Surrogate-model predictions for known or invented materials (not first-principles results)

When AlSb2O6 (P42/mnm) is calculated with ML-DFT-r2SCAN, the isochoric specific heat at 298 K is 0.45 J/(g K).

We ran ML-DFT-r2SCAN on β-zinc oxalate and found that its birefringence is 0.26.

When CsPO2NH (R-3) is calculated with ML-r2SCAN+U and HSE06, the highest polar longitudinal frequency is 3365 cm-1.

When Sc4Pd2ZnMn (R-3m) is calculated with ML-DFT-r2SCAN, the daylight through a 10 nm film is 48 %.

When Mn3VSnS2 (C2) is calculated with ML-DFT-r2SCAN, the plasmonic quality −ε1/ε2 at 633 nm is 0.0.

We ran ML-r2SCAN shifted to the HSE06 gap on RhNbO4 (Pnc2) and found that its Abbe number is 10.

When HfGeO4 (hafnium germanate) (Cmm2) is calculated with ML-DFT-r2SCAN, the distance to the next valence band is 0.43 eV.

When Y3RhSc3Si2 (P-62m) is calculated with ML-DFT-r2SCAN, the interband ε2 (2 eV) is 13.